A machine-learned model estimated all of the following values to approximate the stated functional; they are not calculations or measurements. Some random noise has been added.

Applied to the Ag(111)/fluorite-type NiSi2(111) boundary decorated with B at a dose of 1.4e15 cm^-2 (remark: this method has passed no lab check, and failed one on pairs that react), estimated r2SCAN+rVV10 gives the relaxed work of separation (cost per unit area of detaching the film, with the impurity on the more favourable face) as 1.8 J/m².
For a system consisting of Tl(0001)/PtCoO2(11-20) (delafossite structure) with 1.3e15 atoms/cm² of S between film and substrate (remark: not checked against measurements), the estimated r2SCAN relaxed separation work is about 0.60 J/m².
For Pd(001) bonded to corundum-type Al2O3(11-20) with Ti at 0.33 monolayer coverage in between (remark: this method failed a lab check: a work of adhesion's change between two substrates), the relaxed work of adhesion at the estimated r2SCAN+rVV10 level of theory is 1.6 J/m².
Estimated r2SCAN+rVV10 | the In(101)/TaN-ended ε-Fe2N-type Ta2N(-12-11) junction incorporating 8.8e14 atoms/cm² of Cl (remark: this method has passed no lab check, and failed one on pairs that react) | work of separation (relaxed, with the impurity staying on whichever surface gives the lower energy) | 0.4 J/m2
The short answer is that the estimated r2SCAN relaxed separation work for a layer of RuAl(110) on a substrate of rock salt-type TiC(001) with 6.7e14 H atoms per square centimetre sandwiched between them (remark: not checked against measurements) is 1.9 J/m2.
Within estimated r2SCAN, the relaxed separation work (lower of the values for leaving the impurity on the film or on the substrate) for AgMg(110) deposited over P at a coverage of 3/4 ML on N-ended ε-Fe2N-type Ta2N(11-21) (remark: not checked against measurements) comes to 1.2 J/m².
In estimated r2SCAN+rVV10, the interfacial work of separation (both surfaces relaxed, impurity retained by the one that binds it more strongly) associated with Ni(001) in contact with corundum-type Al2O3(11-20) across an interface containing P at a dose of 1.1e15 cm^-2 (remark: this method failed a lab check: a work of adhesion's change between two substrates) is about 0.7 J/m².
Next is LiGaO2(010) (β-NaFeO2 structure) covered first with F at 0.15 monolayer coverage and then with Rh(111) (remark: not checked against measurements), where estimated r2SCAN puts the work of separation at about 1.2 J/m2.
What does estimated r2SCAN give for the work of separation (relaxed separated slabs minus the joined interface, per unit area, with the impurity on its preferred side) of the Cd(0001)/CoSi(110) (FeSi structure) junction incorporating 8.6e14 atoms/cm² of F (remark: not checked against measurements)? 0.2 J/m².
For Sn(100) on PtSi(111) (MnP structure) with a sheet density of 1.1e15 Si atoms per cm² between them (remark: this method has passed no lab check, and failed one on pairs that react), the estimated r2SCAN+rVV10 relaxed work of adhesion is 1.1 J/m2.
Modelling IrO2(101) (rutile structure) covered first with N at 0.80 monolayer coverage and then with Rh(111) (remark: not checked against measurements) with estimated r2SCAN, one finds that the relaxed film-substrate work of separation is 1.2 J/m2.
For LaPO4(010) (monazite structure) coated with Rh(111), with an amount of Mn equivalent to 3/4 ML at the boundary (remark: not checked against measurements), we find the estimated r2SCAN work of separation (relaxed separated slabs minus the joined interface, per unit area, with the impurity on its preferred side) to be about 0.7 J/m2.
